Estimates, from a fitted model

For each compound: ML-estimated bulk modulus B [gigapascals]; ML-estimated Young modulus [GPa]; ML-estimated volume per atom [Å^3]
HgBrO: 31 28.3 22.4
BaCuO2: 90 103 16.12
Na4Ge24: 58 73 22.2
CaLiHgF4: 61 57 13.91
TlCu3O2: 38 29.5 15.84
Pr6Mo6Se27Pt2S4: 45 55 24.3
IrTeS4: 47 77 21.2
Cs3Gd3Nb6Ni2S23: 38 51 24.3
NaBaZn2F7: 60 71 13.29
TbH3: 90 128 9.78
Tl6MoO6: 23 23.2 21.0
MgRu2As2: 120 156 15.91
EuRu2O6: 170 169 11.91
Er4Cl5: 37 50 26.2
monoclinic Si4PbO9 (C2): 72 108 12.75
KAsPbO4: 37 50 16.62
Mg3Pr2Ge3O12: 120 153 12.38
Zr3Se2: 76 121 21.3
Cu2N2: 90 74 11.39
H4PtO4: 50 74 8.39
Lu6Zr2Se4S9: 65 85 23.6
EuSn3Rh: 68 73 24.0
Ba0.85Fe0.15Te: 31 42.4 39.1
TiNi2: 180 225 12.41